Estimated by a model fitted to DFT

MgSiN2(010)/tetragonal HfO2(001) interface by ML-predicted r2SCAN+rVV10 -> work of separation (WoS) 3 J m-2
ThNi2(0001)/CuAl(11-2) interface by ML-predicted r2SCAN+rVV10 -> work of separation (WoS) 4.08 J m-2
P42/mnm RuO2(110) on Cmcm BaPd(111) by ML-predicted r2SCAN+rVV10 -> work of separation (WoS) 2.39 J m-2
TaP(001)/BaSnO3(100) interface by ML-predicted r2SCAN+rVV10 (remark: this method failed a lab check: work of separation) -> work of separation (WoS) 3.62 J m-2